Neural-network predictions for real and hypothetical materials.

Q: What does ML-r2SCAN+rVV10 with HSE06 band edges give for the Rh(001)/Ga2O3(010) (β-gallia structure) interface?
A: The φBn is 1.32 eV.

Task: estimate the ML model of the study of a defect (r2SCAN, against HSE06's band edges) result for carbon in an interstitial position (C_i) in BaTi4O9 (Pmmn, #59) (remark: further charges may be stable).
Answer: E_f(defect) at EF = (EV + EC)/2 for the most favorable chemical potentials -0.33 eV

Task: estimate the ML-DFT-r2SCAN result for a (210)-oriented surface of Dy3InC (Pm-3m, #221).
Answer: work function 3.04 eV

Q: What does ML-PBE0 give for Dy2S3 (P-3m1)?
A: The static k value is 15.5.

Task: estimate the ML-r2SCAN+rVV10 result for Cs2UO2Cl4 (C2/m, #12).
Answer: effective mass of holes 5.7 m₀

Q: What does ML-r2SCAN, without spin-orbit coupling, over all directions give for RaGa2SiS6 (P1, #1)?
A: The CBM effective mass is 0.72 m₀.

Q: What does ML-DFT-r2SCAN give for HgZn3Se3S (R3m, #160)?
A: The high-frequency dielectric constant ε∞ (r2SCAN) is 7.12.

Q: What does ML-r2SCAN+rVV10 with HSE06 band edges give for the Cd(0001)/Si2N2O(110) (sinoite structure) interface?
A: The φBn is 4.12 eV.